Machine-learning estimates, not calculations

Compound & Space group & Case & Theory & Remark & Result \\
\hline
beta-Ga2O3 & C2/m & Sc on Ga's site next to interstitial vanadium (V, which isn't a vacancy) & ML-predicted hybrid DFT (HSE06) & shallow levels aren't counted & (+3/+2) level's depth below the conduction band minimum 2.31 eV \\
sphalerite ZnTe & - & P_Zn-Si_Zn complex & ML-estimated HSE06 & shallow levels aren't counted & charge transition level (+1/-1) below the conduction band minimum 0.73 eV \\
monoclinic HfO2 & - & N_i interstitial beside Al replacing a Hf atom & estimated HSE06 & shallow levels aren't counted & transition level below conduction band (+1/0) 3.1 eV \\
α-quartz SiO2 & P3221 & interstitial lithium beside a Cu_i interstitial & ML-HSE06 & shallow levels aren't counted & transition level below conduction band (+2/0) 3.4 eV \\
wurtzite AlN & - & nearest-neighbour pair of Zr occupying one Al site and Mn substituting for Al & ML-estimated HSE06 & shallow levels aren't counted & transition level below conduction band (+2/+1) 4.83 eV \\
hexagonal La2O3 & P-3m1 & nearest-neighbor pair of a Sr atom occupying a La site and substitutional Li on the La sublattice & ML-estimated HSE06 & shallow levels aren't counted & distance of the -1/-3 level below the conduction band 3.79 eV \\
HfZrO4 & Pc & W on Zr's site next to interstitial Fe, an ordered alloy & ML-HSE06 & shallow levels aren't counted & +1/0 transition level relative to the CBM (downward) 1.93 eV \\
2H-WS2 & P63/mmc & first-neighbour pair formed by the Ti_W substitutional defect and the Ga-on-W substitution & ML-estimated HSE06 & shallow levels aren't counted & -2/-3 thermodynamic level below the CBM 0.55 eV \\